Every entry in this file is a machine-learned estimate of what the listed functional would return, not a calculated or measured result. Some random noise has been added.

With the ML-HSE06 functional, the neutral complex binding energy for SiGe, ordered as zinc blende (the real alloy is random) with one H atom in place of a host Ge atom sitting right next to the P-on-Si substitution works out to 1.3 eV.
Note that the ML-r2SCAN+rVV10 work of separation for the Cr(110)-on-bixbyite-type Y2O3(110) interface carrying N impurities at 2.5e14 cm⁻² (remark: this method failed a lab check: a work of adhesion's change between two substrates) is 1.3 J/m².
Turning to Sn on the Si sublattice at the interface that Si(111) forms with Yb (remark: an idealized interface), the ML-r2SCAN segregation energy amounts to -0.02 eV.
Note that the ML-r2SCAN relaxed interfacial work of separation for the CuAu(101)/Cu2O(111) (cuprite structure) junction incorporating H at a coverage of 0.44 ML (remark: not checked against measurements) is 0.8 J/m2.
We consider the W interstitial at the interface of amorphous Al0.6Ti0.4O1.7 on Si(001) (remark: an idealized interface; a learned potential made the glass), for which the ML-r2SCAN dopant segregation energy is about 0.1 eV.
When the Li(110)/B-ended aluminium diboride-type TiB2(0001) stack with 1.11 ML of B between the layers (remark: this method has passed no lab check, and failed one on pairs that react) is treated with ML-r2SCAN+rVV10, the work of separation (relaxed separated slabs minus the joined interface, per unit area, with the impurity on its preferred side) is 3.1 J/m2.
The ML-r2SCAN functional places the work of adhesion (energy per area to part the interface into relaxed surfaces, leaving the impurity where the energy is lower) for Ag(111) on α-cristobalite-type SiO2(111) with 1 ML of Ti between them (remark: not checked against measurements) at 2.57 J/m2.
